Estimates, from a fitted model

ML-estimated Debye temperature [K]
chromium antimonide Cr4Sb3: 300
barium copper arsenide Ba2Cu6As5: 250
Nb0.2Hf0.8 intermetallic (Im-3m, cubic): 160
K1 Ni2 P2: 280
La2GaNi9 intermetallic: 350
Al2 Ge1 O8 Yb2: 530
ordered S2Te4Re: 150
Ca1 Rh1 Si3: 370